ML estimates for possibly hypothetical materials.

ML-r2SCAN+rVV10 with HSE06 band edges predicts that a cubic LaS(100) contact on monoclinic NdS$_{2}$(100) (remark: this method failed a lab check; 4f levels left out) has a Schottky barrier height for electrons of -0.50 eV.

ML-r2SCAN+rVV10 with HSE06 band edges gives a tetragonal ZrAl$_{3}$(001) contact on tetragonal MgSiAs$_{2}$(001) (remark: this method failed a lab check) a Schottky barrier height for electrons of 0.88 eV.

ML-r2SCAN+rVV10 with HSE06 band edges gives an orthorhombic TiSi(210) contact on tetragonal Ba$_{4}$Sb$_{2}$O(001) (remark: this method failed a lab check) a Schottky barrier height for electrons of 0.33 eV.

ML-r2SCAN+rVV10 with HSE06 band edges gives Ag(110)/Cs2PtCl6(111) (remark: this method failed a lab check) a Schottky barrier height for electrons of 0.64 eV.

ML-r2SCAN+rVV10 with HSE06 band edges gives a cubic HfRu(110) contact on trigonal MgI$_{2}$(0001) (remark: this method failed a lab check) a Schottky barrier height for electrons of 0.69 eV.

ML-r2SCAN+rVV10 with HSE06 band edges predicts that an antiperovskite Ti$_{3}$AlN(110) contact on hexagonal MgTe(11-20) (remark: this method failed a lab check) has a Schottky barrier height for electrons of 0.97 eV.

ML-r2SCAN+rVV10 with HSE06 band edges gives a fcc Cu(111) contact on orthorhombic Sn$_{2}$S$_{3}$(001) (remark: this method failed a lab check) a Schottky barrier height for electrons of 0.44 eV.

ML-r2SCAN+rVV10 with HSE06 band edges predicts that a rhombohedral LiPb(01-12) contact on rhombohedral Sr$_{3}$P$_{2}$O$_{8}$(0001) (remark: this method failed a lab check) has a Schottky barrier height for electrons of 3.37 eV.

ML-r2SCAN+rVV10 with HSE06 band edges gives a rhombohedral NiS(10-11) contact on columbite CaNb$_{2}$O$_{6}$(010), lattice match 2 (remark: this method failed a lab check) a Schottky barrier height for electrons of 1.61 eV.

ML-r2SCAN+rVV10 with HSE06 band edges gives a cubic ThN(100) contact on zinc-blende ZnTe(110) (remark: this method failed a lab check) a Schottky barrier height for electrons of 0.87 eV.

ML-r2SCAN+rVV10 with HSE06 band edges gives a fcc Au(110) contact on tetragonal CaMoO$_{4}$(001) (remark: this method failed a lab check) a Schottky barrier height for electrons of 0.88 eV.

ML-r2SCAN+rVV10 with HSE06 band edges predicts that an orthorhombic ZrSi(010) contact on monoclinic Cu$_{2}$GeS$_{3}$(010) (remark: this method failed a lab check) has a Schottky barrier height for electrons of 0.46 eV.

ML-r2SCAN+rVV10 with HSE06 band edges gives a fcc Pt(100) contact on hexagonal InN(10-10) (remark: this method failed a lab check) a Schottky barrier height for electrons of -0.44 eV.

ML-r2SCAN+rVV10 with HSE06 band edges predicts that a fcc Cu(110) contact on monoclinic As$_{2}$Te$_{3}$(001) (remark: this method failed a lab check) has a Schottky barrier height for electrons of 0.12 eV.

ML-r2SCAN+rVV10 with HSE06 band edges predicts that a Td-WTe$_{2}$(001) contact on tetragonal KAgO(110) (remark: this method failed a lab check) has a Schottky barrier height for electrons of 2.07 eV.

ML-r2SCAN+rVV10 with HSE06 band edges predicts that a cubic Pd$_{3}$Sn(110) contact on tetragonal CuBSe$_{2}$(101) (remark: this method failed a lab check) has a Schottky barrier height for electrons of 1.72 eV.

ML-r2SCAN+rVV10 with HSE06 band edges predicts that P63/mmc Tl(10-11) on P-6c2 BaTiSi3O9(11-20) (remark: this method failed a lab check) has a Schottky barrier height for electrons of 1.08 eV.

ML-r2SCAN+rVV10 with HSE06 band edges gives a cubic ScAl$_{3}$(111) contact on orthorhombic Ag$_{2}$SeO$_{4}$(011) (remark: this method failed a lab check) a Schottky barrier height for electrons of -0.05 eV.

ML-r2SCAN+rVV10 with HSE06 band edges predicts that a C15 HfMo$_{2}$(100) contact on monoclinic Al$_{2}$O$_{3}$(100) (remark: this method failed a lab check) has a Schottky barrier height for electrons of 1.66 eV.

ML-r2SCAN+rVV10 with HSE06 band edges gives Fm-3m LaTe(100) on I41/amd GdVO4(100) (remark: this method failed a lab check; 4f levels left out) a Schottky barrier height for electrons of 0.33 eV.

ML-r2SCAN+rVV10 with HSE06 band edges predicts that a bcc Ta(110) contact on monoclinic Lu$_{2}$SiO$_{5}$(11-1) (remark: this method failed a lab check) has a Schottky barrier height for electrons of 1.82 eV.

ML-r2SCAN+rVV10 with HSE06 band edges predicts that a cubic LaPb$_{3}$(100) contact on cubic KCl(100) (remark: this method failed a lab check) has a Schottky barrier height for electrons of 1.13 eV.

ML-r2SCAN+rVV10 with HSE06 band edges predicts that Pnma Cr3C2(001) on F-43m GaAs(110) (remark: this method failed a lab check) has a Schottky barrier height for electrons of 0.43 eV.

ML-r2SCAN+rVV10 with HSE06 band edges gives Fm-3m ThN(111) on P-3m1 Ge2As2Te5(0001) (remark: this method failed a lab check) a Schottky barrier height for electrons of -0.04 eV.